Ti3Ga/O-terminated diamond (111) stack by ML-DFT (r2SCAN) → interfacial energy γ -6.62 J/m²
VPd2/4H-SiC (000-1) stack by ML-DFT (r2SCAN) → interfacial energy γ 1.07 J/m²
AuSn on InGaP2(110) by ML-DFT (r2SCAN) → interfacial energy γ 0.59 J/m²
VPt3 on InAs(001) by ML-DFT (r2SCAN) → interfacial energy γ 0.64 J/m²
Be4B/Ge (111) stack by ML-DFT (r2SCAN) → interfacial energy γ 1.25 J/m²
Mo5Si3/SiGe (001) stack by ML-DFT (r2SCAN) → interfacial energy γ 1.54 J/m²
NbSn2/N-terminated diamond (110) stack by ML-DFT (r2SCAN) → interfacial energy γ 5.07 J/m²
Pd3B/F-terminated diamond (110) stack by ML-DFT (r2SCAN) → interfacial energy γ -3.40 J/m²
Cr3Ge/Cd2SeTe (110) stack by ML-DFT (r2SCAN) → interfacial energy γ 1.72 J/m²
ScP/CdTe (110) stack by ML-DFT (r2SCAN) → interfacial energy γ 0.50 J/m²
TaAl3 on GaSb(001) by ML-DFT (r2SCAN) → interfacial energy γ 1.32 J/m²
ZrW2/ZnS (001) stack by ML-DFT (r2SCAN) → interfacial energy γ 0.17 J/m²
Sc3Si5 on ZnO(0001) by ML-DFT (r2SCAN) → interfacial energy γ -4.64 J/m²
FeGe/Ge (111) stack by ML-DFT (r2SCAN) → interfacial energy γ 1.35 J/m²
YGe on InP(110) by ML-DFT (r2SCAN) → interfacial energy γ -0.45 J/m²
Gd3Si5/H-terminated diamond (110) stack by ML-DFT (r2SCAN) → interfacial energy γ 0.38 J/m²
YAg/In2AsP (001) stack by ML-DFT (r2SCAN) → interfacial energy γ -1.61 J/m²
TiGa3 on ZnTe(110) by ML-DFT (r2SCAN) → interfacial energy γ 1.10 J/m²
Ni2Si on F-terminated diamond(111) by ML-DFT (r2SCAN) → interfacial energy γ -3.62 J/m²
GdB2/CdSe (0001) stack by ML-DFT (r2SCAN) → interfacial energy γ -0.86 J/m²
YGe/Ga2AsP (110) stack by ML-DFT (r2SCAN) → interfacial energy γ -0.39 J/m²
CoSn2/AlGaN2 (0001) stack by ML-DFT (r2SCAN) → interfacial energy γ 1.31 J/m²
Ca/InGaP2 (001) stack by ML-DFT (r2SCAN) → interfacial energy γ -3.18 J/m²
ErAu/Si (111) stack, with segregated P by ML-DFT (r2SCAN) → interfacial energy γ 0.08 J/m²